Estimates, from a fitted model

For each compound: ML-estimated bandgap [eV]; ML-estimated shear modulus [GPa]; ML-estimated thermal conductivity λ [W m⁻¹ K⁻¹]
GaPb4Cl4: 1.7 8.7 0.58
Gd3Bi(SO)3: 1.8 39.2 1.3
Rb2HgS2Li4O2: 2.8 22.2 1.3
Cs3Ba2Y7Cd3Se17: 2.3 20.3 0.72
Na0.14K0.86Ag2PS4: 2.9 14.5 0.47
Fe0.4Cu0.6Ho2Se4 (iron copper holmium selenide): 1.0 29.1 1.1
Ag2Hg3O4 (silver mercury oxide): 1.8 14.3 1.7
SnSb2Te3.68S0.32: 0.42 18.5 0.61